Surrogate-model predictions

Task: estimate the surrogate HSE06 result for F on O's site next to Te on O's site in rutile SnO2 (space group P42/mnm).
Answer: Eb for EF = Ev + Eg/2 (energy cost of separating the pair) 0.41 eV

Task: estimate the ML-estimated HSE06 result for Lu on B's site next to Y on B's site in h-BN (space group P63/mmc) (remark: shallow levels aren't counted).
Answer: E(0/-1) - E_VBM 4.93 eV

Q: What does ML-r²SCAN give for C migration by the vacancy mechanism in Si2N2O (space group Cmc21) (orthorhombic, on N's site, paired with a vacancy of N, charge -2)?
A: The migration barrier is 4.54 eV.

Q: What does ML-HSE06 give for the indium-copper pair (In_Zr–Cu_Zr) in monoclinic zirconium(IV) oxide (space group P21/c)?
A: The Eb for (Cu_Zr-In_Zr)⁻¹ formed from Cu_Zr⁰ + In_Zr⁻¹ (energy cost of separating the pair) is 0.61 eV.